Estimated by a model fitted to DFT

Within ML-r2SCAN+rVV10, P-31m Ta2N(10-10) on P63/mmc Pm(0001) is found to have a work of separation of 2.97 J/m².
Within ML-r2SCAN+rVV10, Cu$_{2}$GeTe$_{3}$(121) covered by 1T'-MoTe$_{2}$(001) is found to have a work of separation of 0.24 J/m².
Within ML-r2SCAN+rVV10, PdAs$_{2}$(111) covered by TiSi$_{2}$(010) (Fddd) is found to have a work of separation of 2.63 J/m².
NbB(111) covered by ZrSi$_{2}$(001) was studied in ML-r2SCAN+rVV10, where its work of separation equals 3.81 J/m².
ZnCr$_{2}$O$_{4}$(100) covered by TiC(100) was studied in ML-r2SCAN+rVV10 (remark: this method failed a lab check: work of separation), where its work of separation equals 1.79 J/m².
NdPdBi(100) covered by YPt$_{3}$(111) was studied in ML-r2SCAN+rVV10 (remark: this method failed a lab check: work of separation), where its work of separation equals 2.4 J/m².
Fm-3m Co(100) on Immm Na2PtO2(001) was studied in ML-r2SCAN+rVV10 (remark: this method failed a lab check: work of separation), where its work of separation equals 1.08 J/m².
Fm-3m YSb(100) on Cmcm ZrGe2(010) was studied in ML-r2SCAN+rVV10, where its work of separation equals 1.55 J/m².
Within ML-r2SCAN+rVV10, Rh(110) covered by Cu$_{2}$SnTe$_{3}$(101) is found to have a work of separation of 3.02 J/m².
Within ML-r2SCAN+rVV10, KZnF$_{3}$(110) covered by Rh$_{2}$S$_{3}$(100) is found to have a work of separation of 0.63 J/m².
R-3m RbHoSe2(10-14) on R-3m RbErS2(10-14) was studied in ML-r2SCAN+rVV10, where its work of separation equals 0.95 J/m².
KNO$_{3}$(11-20) covered by AlSb(110) was studied in ML-r2SCAN+rVV10, where its work of separation equals 0.9 J/m².
Within ML-r2SCAN+rVV10, P6/mmm MgB2(10-11) on I4/mmm MoSi2(101) is found to have a work of separation of 3.97 J/m².
Within ML-r2SCAN+rVV10, Pt(111) covered by ZrGe(010) is found to have a work of separation of 4.37 J/m².
Cmce BaSiN2(010) on Fm-3m CaS(100) was studied in ML-r2SCAN+rVV10, where its work of separation equals 0.36 J/m².
Within ML-r2SCAN+rVV10, Im-3m Ta(110) on I41md TaP(103) is found to have a work of separation of 4.36 J/m².
Within ML-r2SCAN+rVV10, CoSn$_{2}$(101) covered by ZrTe(10-10) is found to have a work of separation of 0.46 J/m².
NbC(100) covered by MnSb(10-11) was studied in ML-r2SCAN+rVV10, where its work of separation equals 1.58 J/m².
Ag$_{2}$O$_{3}$(010) covered by Nb$_{5}$N$_{6}$(0001) was studied in ML-r2SCAN+rVV10 (remark: this method failed a lab check: work of separation), where its work of separation equals 5.84 J/m².
RbSmSe$_{2}$(10-14) covered by TaN(10-10) (P-62m) was studied in ML-r2SCAN+rVV10 (remark: this method failed a lab check: work of separation), where its work of separation equals 1.72 J/m².
Within ML-r2SCAN+rVV10, LaNbO$_{4}$(110) covered by BaB$_{2}$Se$_{6}$(001) is found to have a work of separation of 0.44 J/m².
W$_{2}$B(211) covered by BaMoO$_{3}$(100) was studied in ML-r2SCAN+rVV10, where its work of separation equals 3.01 J/m².
Fd-3m LiGa(111) on P63/mmc Nd(0001) was studied in ML-r2SCAN+rVV10, where its work of separation equals 1.46 J/m².
Within ML-r2SCAN+rVV10, WSi$_{2}$(001) covered by Nb$_{3}$B$_{4}$(001) is found to have a work of separation of 4.98 J/m².
Within ML-r2SCAN+rVV10, YGe$_{3}$(021) covered by Ca(100) is found to have a work of separation of 2.05 J/m².
Within ML-r2SCAN+rVV10, Co$_{2}$FeAl(110) covered by YSi(111) is found to have a work of separation of 2.82 J/m².
Within ML-r2SCAN+rVV10, Pbam Ru5Si3(010) on P63/mmc GaSe(0001) (remark: this method failed a lab check: work of separation) is found to have a work of separation of 0.76 J/m².
Ba$_{2}$In$_{2}$O$_{5}$(100) covered by Ni$_{2}$In$_{3}$(01-11) was studied in ML-r2SCAN+rVV10 (remark: this method failed a lab check: work of separation), where its work of separation equals 2.33 J/m².
Y$_{2}$Si$_{2}$O$_{7}$(110) covered by AgScO$_{2}$(01-12) was studied in ML-r2SCAN+rVV10, where its work of separation equals 1.29 J/m².
Within ML-r2SCAN+rVV10, Zr(0001) on K-ended KMgF3(001) (cubic perovskite structure) (remark: this method failed a lab check: a work of adhesion's change between two substrates) is found to have a work of separation of 0.64 J/m².
Within ML-r2SCAN+rVV10, Sr$_{2}$Nb$_{5}$O$_{9}$(001) covered by Ta$_{2}$Se(001) is found to have a work of separation of 0.82 J/m².
P6/mmm LaCu2(0001) on P63/mmc Cr2AlC(0001) was studied in ML-r2SCAN+rVV10, where its work of separation equals 3.75 J/m².